Learned estimates of DFT results for possibly hypothetical materials (not simulated directly)

With an ML model of the study of adsorption in HSE06+D4 (starting from r2SCAN's structures), we obtain for the AgCuSnSe₃ (010) surface [Cc] a H* adsorption energy ΔE_ads (hybrid DFT, HSE06+D4) of 0.08 eV.

With ML-RPBE, we obtain for the Sc₅Ga (010) surface [Cmmm] a RPBE ΔE_ads(*H) of -0.90 eV.

With ML-RPBE, we obtain for the AgInGeS₃ (010) surface [Cmcm] a RPBE ΔE_ads(*N) of 2.09 eV.

Calculations on the Li₇Si₃Ni₂B₁₄ (112) surface [Immm] with ML-DFT-r2SCAN yield an adsorption energy E_ads of C at the r2SCAN level of 2.32 eV.

With an ML model of the study of adsorption in HSE06+D4 (starting from r2SCAN's structures), we obtain for the (013) surface of Y2S3 [Fddd] an O* adsorption energy ΔE_ads (hybrid DFT, HSE06+D4) of 1.18 eV.

With an ML model of the study of adsorption in HSE06 (starting from r2SCAN's structures), we obtain for the Ba₂In₄Ga₃Ge (001) surface [P-4m2] an energy of adsorption of OH from the Heyd–Scuseria–Ernzerhof (HSE06) functional of -0.98 eV.

With ML-RPBE, we obtain for the (100) surface of Sc5TaN4 [C2/m] a RPBE ΔE_ads(*N) of -3.52 eV.

Calculations on the SbTe₃ (001) surface [P2₁/m] with ML-DFT-r2SCAN yield an adsorption energy E_ads of Cl at the r2SCAN level of 0.10 eV.